Task: estimate the ML model of the study of adsorption in HSE06 (starting from r2SCAN's structures) result for the (010) facet of Rh6ZnGa5 (space group Cmmm, No. 65).
Answer: ΔE_ads(CO) at the HSE06 level -1.70 eV

Q: What does an ML model of the study of adsorption in HSE06+D4 (starting from r2SCAN's structures) give for the (130) facet of SrCu4SiGe (space group Cmmm, No. 65)?
A: The hydrogen adsorption energy E_ads at the HSE06-D4 level is -0.52 eV.

Task: estimate the ML-RPBE result for the (010) facet of Sc4W2In3C3 (space group C2/c, No. 15).
Answer: energy of adsorption of OOH (GGA-RPBE) 1.84 eV

Q: What does an ML model of the study of adsorption in HSE06+D4 (starting from r2SCAN+rVV10's structures) give for the (010) facet of Ag2CdSiS3Se (space group Cm, No. 8)?
A: The oxygen adsorption energy E_ads at the HSE06-D4 level is 1.09 eV.

Q: What does ML-RPBE give for the (11-20) facet of Nb3Ta3BiSi (space group R3, No. 146)?
A: The energy of carbon adsorption with the revised Perdew–Burke–Ernzerhof (RPBE) functional is 1.05 eV.

Task: estimate the ML-RPBE result for the (100) facet of BaAl2O4 (space group Fd-3m, No. 227).
Answer: energy of adsorption of CO (GGA-RPBE) -0.33 eV

Task: estimate the ML model of the study of adsorption in HSE06 (starting from r2SCAN's structures) result for the (10-2) facet of Ba2NiMo2P2O13 (space group Pm, No. 6).
Answer: hybrid-DFT (HSE06) adsorption energy for *H -0.63 eV

Task: estimate the ML-RPBE result for the (312) facet of V6RuGa (space group Pm-3, No. 200).
Answer: energy of adsorption of OH (GGA-RPBE) -1.75 eV

Task: estimate the ML model of the study of adsorption in HSE06+D4 (starting from r2SCAN's structures) result for the (100) facet of Zr2Ni2Ga (space group P4_2/mnm, No. 136).
Answer: oxygen adsorption energy E_ads at the HSE06-D4 level -2.56 eV

Task: estimate the ML-RPBE result for the (101) surface of Ca5Sb2Te2 (space group Cmce).
Answer: energy of hydrogen adsorption with the revised Perdew–Burke–Ernzerhof (RPBE) functional 0.15 eV

Q: What does an ML model of the study of adsorption in HSE06 (starting from r2SCAN's structures) give for the (0001) facet of Na5F (space group P-3m1, No. 164)?
A: The ΔE_ads(CO) at the HSE06 level is -0.10 eV.

Task: estimate the ML-RPBE result for the (010) facet of Cu2SnAs (space group P2_1/c, No. 14).
Answer: energy of adsorption of CH3 (GGA-RPBE) 0.91 eV

Task: estimate the ML model of the study of adsorption in HSE06+D4 (starting from r2SCAN's structures) result for the (122) surface of CuNiSnO4 (space group P-1).
Answer: sulfur adsorption energy E_ads at the HSE06-D4 level 0.14 eV

Task: estimate the ML-r²SCAN result for the (0001) surface of FeSn6 (space group R-3).
Answer: E_ads(H) from r2SCAN 0.19 eV

Task: estimate the ML model of the study of adsorption in HSE06+D4 (starting from r2SCAN's structures) result for the (312) facet of kesterite-type Cu2HgSnSe4.
Answer: sulfur adsorption energy E_ads at the HSE06-D4 level 0.26 eV

Task: estimate the ML model of the study of adsorption in HSE06 (starting from r2SCAN+rVV10's structures) result for the (0001) facet of NbRh3V2 (space group P-3m1, No. 164).
Answer: hybrid-DFT (HSE06) adsorption energy for *S -2.45 eV

Q: What does ML-RPBE give for the (0001) facet of ZrIn8C7 (space group R-3m, No. 166)?
A: The energy of oxygen adsorption with the revised Perdew–Burke–Ernzerhof (RPBE) functional is 1.16 eV.

Task: estimate the ML-RPBE result for the (10-12) surface of Er2FeRh3 (space group P63/mmc).
Answer: energy of oxygen adsorption with the revised Perdew–Burke–Ernzerhof (RPBE) functional -1.70 eV

Task: estimate the ML-RPBE result for the (110) facet of La2Ga4O9 (space group Pbam, No. 55).
Answer: energy of oxygen adsorption with the revised Perdew–Burke–Ernzerhof (RPBE) functional 2.08 eV

Task: estimate the ML-RPBE result for the (10-11) surface of K2Sr2Te3 (space group R-3m).
Answer: energy of oxygen adsorption with the revised Perdew–Burke–Ernzerhof (RPBE) functional 1.10 eV

Task: estimate the ML-r²SCAN result for the (210) surface of Gd4Ga6O15 (space group Ima2).
Answer: E_ads(F) from r2SCAN -0.32 eV

Task: estimate the ML-r²SCAN result for the (010) surface of CaGa4Al2 (space group Cmcm).
Answer: E_ads(F) from r2SCAN -1.84 eV

Task: estimate the ML model of the study of adsorption in HSE06 (starting from r2SCAN's structures) result for the (0001) facet of Mg12Zn7Sc2 (space group P3, No. 143).
Answer: hybrid-DFT (HSE06) adsorption energy for *Cl -1.88 eV

Q: What does ML-r²SCAN give for the (101) surface of V2B (space group I4/mcm)?
A: The E_ads(F) from r2SCAN is -2.37 eV.

Q: What does ML-RPBE give for the (100) facet of PbZrO3 (space group Pnma, No. 62)?
A: The energy of hydrogen adsorption with the revised Perdew–Burke–Ernzerhof (RPBE) functional is 0.44 eV.

Q: What does ML-r²SCAN give for the (151) surface of Tc2FeMn3 (space group Cmmm)?
A: The E_ads(H) from r2SCAN is -0.81 eV.

Task: estimate the ML model of the study of adsorption in HSE06+D4 (starting from r2SCAN+rVV10's structures) result for the (01-11) facet of Zn3In2O4 (space group P-3m1, No. 164).
Answer: E_ads of CO (HSE06+D4) -0.46 eV

Q: What does ML-BEEF-vdW, on RPBE's structures give for the (11-20) surface of Ta11Ti4Mn8BPt7 (space group R3m)?
A: The E_ads(H) from BEEF-vdW is -0.86 eV.

Task: estimate the ML-RPBE result for the (11-24) surface of RuCu (space group P-6m2).
Answer: energy of hydrogen adsorption with the revised Perdew–Burke–Ernzerhof (RPBE) functional -0.46 eV

Q: What does ML-RPBE give for the (010) facet of YPb2Ge (space group Cmcm, No. 63)?
A: The energy of nitrogen adsorption with the revised Perdew–Burke–Ernzerhof (RPBE) functional is 0.68 eV.

Q: What does ML-RPBE give for the (001) surface of Ga2FeCu3Pd14 (space group P4/nmm)?
A: The energy of hydrogen adsorption with the revised Perdew–Burke–Ernzerhof (RPBE) functional is -0.23 eV.

Task: estimate the ML-RPBE result for the (001) facet of USc4Ni4 (space group P4_2/nmc, No. 137).
Answer: energy of hydrogen adsorption with the revised Perdew–Burke–Ernzerhof (RPBE) functional -0.67 eV